Estimates, from a fitted model

Columns: ML-estimated band gap [eV]; ML-estimated melting temperature [K]
In2Tb3S0.35Se6.65I | 1.7 1429
Sr5Ge2Sb6 | 0.47 1287
Ho2Se3 | 2.0 1940
TbCuTeS | 1.4 1497
FeTe0.91S0.09 | 0.52 1207
RbMgI3 | 4.6 740
Ge0.95C0.05 | 0.59 985
Cs3Bi0.22Sb1.78Br9 | 2.5 945